Machine-learning estimates, not calculations

Calculations on P on Si's site next to a vacancy of C in 3C-SiC with ML-estimated HSE06 (remark: shallow levels aren't counted) yield a transition level for +2/+1 relative to the VBM of 1.04 eV.
Calculations on Ti on Hf's site next to interstitial Mn in polar orthorhombic HfO2 with ML-estimated HSE06 (remark: shallow levels aren't counted) yield a ε(+2/+1) referenced to the valence band edge of 2.76 eV.
With ML-HSE06, we obtain for a complex of Hf substituting for Al and In in place of one Al atom in α-Al2O3 a neutral complex dissociation energy of 0.44 eV.
With surrogate HSE06, we obtain for the S_N-Li_i pair in wurtzite AlN a pair binding energy for a Fermi level at the conduction band's bottom of 0.97 eV.
Calculations on beryllium in place of one gallium atom paired with interstitial manganese in wurtzite GaN with ML-estimated HSE06 (remark: shallow levels aren't counted) yield a transition level above valence band (0/-1) of 3.11 eV.
Calculations on an empty Zn lattice site directly beside an extra C atom between lattice sites in wurtzite ZnO with ML-estimated HSE06 yield a defect-pair binding energy for v_Zn(-1) + C_i(+1) → v_Zn–C_i(0) of 4.37 eV.
Calculations on the C-on-O substitution immediately neighbouring As at a site normally held by O in sinoite (Si2N2O) with surrogate HSE06 (remark: shallow levels aren't counted) yield a depth of the -1/-2 level below the CBM of 2.49 eV.
With surrogate r2SCAN, we obtain for Sb atom at an interstitial site [-1] in zinc-blende ZnSe an energy barrier for diffusion (excluding formation) of 0.76 eV.
With ML-HSE06, we obtain for a single Ba atom replacing Zr as a nearest neighbour of Cl substituting for O in monoclinic ZrO2 (P21/c) (remark: shallow levels aren't counted) a thermodynamic charge transition level (-1/-2) from the valence band of 5.07 eV.
Calculations on one Co atom in an interstitial position in the first coordination shell of an extra H atom between lattice sites in rutile TiO2 with estimated HSE06 yield a binding energy with the Fermi level at mid-gap of 0.02 eV.
With surrogate HSE06, we obtain for substitutional barium on the silicon sublattice paired with iodine replacing a nitrogen atom in β-Si3N4 (P63/m) (remark: shallow levels aren't counted) a location of ε(+2/+1) above the valence band edge of 1.07 eV.
With ML-estimated HSE06, we obtain for C on Be's site next to Sb on Be's site in wurtzite BeO (P63mc) (remark: shallow levels aren't counted) a -3/-5 charge-state transition energy above the VBM of 9.07 eV.
With ML-predicted HSE06, we obtain for the Ni interstitial adjacent to a single Ag atom replacing Si in silicon a binding energy with the Fermi level at mid-gap of 0.8 eV.
Calculations on a nearest-neighbor pair of a Mn atom at an interstitial site and Ca substituting for Ga in beta-Ga2O3 (C2/m) with ML-HSE06 yield a binding energy associated with Ca_Ga(-1) + Mn_i(+2) → Ca_Ga–Mn_i(+1) of 1.02 eV.
Calculations on interstitial Cu immediately neighbouring a single P atom replacing Si in quartz (SiO2) (P3221) with estimated HSE06 yield an energy lowering upon pairing, P_Si(+1) + Cu_i(+2) → P_Si–Cu_i(+3) of -2.03 eV.
Calculations on La on Ga's site next to Te on Sb's site in zinc-blende GaSb with ML-estimated HSE06 yield a binding energy (positive if they attract) (Fermi level at the conduction band's bottom) of 0.22 eV.
With ML-estimated HSE06, we obtain for the I_O-Nb_Sn complex in rutile SnO2 a E_B (neutral) of -0.18 eV.
With ML-estimated HSE06, we obtain for substitutional S on the O sublattice beside a Cl_O substitution in alpha-SnO (P4/nmm) a neutral binding energy of 0.06 eV.
Calculations on the first-neighbour pair formed by N on the As sublattice and substitutional C on the In site in CuAu-I ordered InGaAs2 (an ordered alloy) with surrogate HSE06 yield a charge-neutral pair binding energy of 0.12 eV.
With estimated HSE06, we obtain for Nb_int, q = +2 in rhombohedral YOF a migration barrier of 2.14 eV.